# Learned estimates of DFT results for possibly hypothetical materials (not simulated directly)

Within ML-HSE, V_Se in W3Se2S4 (Cm, No. 8) (remark: further charges may be stable) is found to have a donor level (+/0) above E_v of 0.3 eV.
double-layer ThSe3 was studied in ML-r2SCAN+rVV10 (remark: this method failed a lab check), where its reversible work of separation per unit interface area equals 0.28 J m⁻².